Compound, Functional, Interfacial separation [Å]
Sn(100) on C(001) (diamond structure), ML-r2SCAN+rVV10, 2.06
Ta(110) on YAlO3(001) (orthorhombic perovskite structure), ML-r2SCAN+rVV10, 1.65
Bi(0001) in contact with WO2(111), ML-r2SCAN+rVV10, 2.21
Al3Sc(111) in contact with Nb-terminated Nb2AlC(0001), ML-r2SCAN+rVV10, 2.38
Ni(111) in contact with layered boron nitride-type BN(0001), ML-r2SCAN+rVV10, 3.01
Pd(001) in contact with La2O3(0001), ML-r2SCAN+rVV10, 1.93
K(110) in contact with SnO2-terminated BaSnO3(001), ML-r2SCAN+rVV10, 1.79
Sn(100) in contact with Na2O(110), ML-r2SCAN+rVV10, 2.52
TiN(001) on Pt2Si(112) (ThH2 structure), ML-r2SCAN+rVV10, 2.18
Zn(0001) in contact with corundum-type In2O3(11−20), ML-r2SCAN+rVV10, 2.08
Ir(111) in contact with MoB(110), ML-r2SCAN+rVV10, 1.69
Sn(100) in contact with YF3(010), ML-r2SCAN+rVV10, 3.04
Cu(001) on Ca-ended CaZrO3(010) (orthorhombic perovskite structure), ML-r2SCAN+rVV10, 2.27
CoAl(110) on K-ended KMgF3(001) (cubic perovskite structure), ML-r2SCAN+rVV10, 3.12
Cu3Au(111) in contact with LaAlO3(11−20), ML-r2SCAN+rVV10, 2.03
Os(0001) in contact with anatase-type TiO2(001), ML-r2SCAN+rVV10, 1.89